Crystal	Symmetry	Theory	Speed of longitudinal sound waves [km s⁻¹]
BaSr₂NiF₈	#10	ML-r2SCAN+U	4.7
MgTa₂Mo₃	#123	ML-r²SCAN	4.7
LaPd2GaZn	P4/nmm	ML-r²SCAN	3.8
Ba₂Mg₃Ni₁₅Ge₁₀	#65	ML-r²SCAN	4.7
Ca₂RhCu₃	#166	ML-r²SCAN	4.8
Ge₂Ni₃Al₅	#36	ML-r²SCAN	6.4
Ca₂Rh₄IrGe₄	#69	ML-r²SCAN	5.1
Y₄PdMg₃	#25	ML-r²SCAN	4.3
C₂₈H₂₉ClCuN₃O₄	#1	ML-r2SCAN+rVV10	3.5
SrPtSb	I41md	ML-r2SCAN+rVV10	3.7
Ta₃Ti₃Te₄	#119	ML-r2SCAN+rVV10	3.3
Mn3Ga8Fe4Ni5	I4/mmm	ML-r²SCAN	5.2
ZnIn₂Ga₆	#10	ML-r²SCAN	3.2
PbS2	R-3m	ML-r2SCAN+rVV10	3.0
Sr₄AuSc₃	#25	ML-r²SCAN	3.2
Sc4Co2Cu	R-3m	ML-r²SCAN	5.2